Properties predicted by machine learning for known or invented materials (not first-principles results):

| Compound | Space group | System | Theory | Remark | Result |
|---|---|---|---|---|---|
| (Ge,Mo)Ox-inserted amorphous SiO₂/HfO₂ (inserted cations: 50% Ge, 50% Mo) | - | - | ML-r²SCAN | a learned potential made the glass; this method failed a lab check; the HfO2 is largely crystalline | threshold voltage shift ΔVth -0.19 V |
| intermetallic YNi₅Ga₇ | #44 | - | ML-r²SCAN | - | modulus of rigidity 73 GPa |
| amorphous C87B5N8 at 2.846 g/cm³ | - | - | ML-r2SCAN+rVV10 | a learned potential made the glass | Young's modulus E 535 GPa |
| C10H12O3N2 | P1 | - | ML-HSE | - | estimated band gap 4.4 eV |
| FeNb₅O₁₄ (iron niobium oxide) | #12 | (100) face | ML-r²SCAN | - | VBM depth below vacuum 7.2 eV |
| junction between ZnCdSe (43.75% Zn) and GaSb on a (001) Zn₀.₁₂₅Cd₀.₈₇₅Se substrate | - | - | ML-HSE06+SOC | this method failed a lab check | barrier height for holes going from the first layer to the second layer -1.4 eV |
| a-Al₀.₉Ta₀.₁O₁.₆/Si interface | - | - | ML-r2SCAN with hybrid band edges | a learned potential made the glass; this method failed a lab check | conduction-band offset ΔEc (insulator relative to the semiconductor) 1.6 eV |
| Ag₈GeRe₆TcF₃₂ | #2 | - | ML-r²SCAN | - | bulk elastic modulus 33 GPa |